crystal, symmetry, functional, electronic permittivity
Ag2In2SiTe6, P23, ML-DFT-r2SCAN, 9.5
GeNbP₃O₁₂, "R3c, rhombohedral", ML-DFT-HSE06, 2.89
FePdF₅, "P2₁2₁2₁, orthorhombic", ML-DFT-HSE06, 2.87
FePr₃O₆, "Cmc2₁, orthorhombic", ML-r²SCAN+U and HSE06, 4.02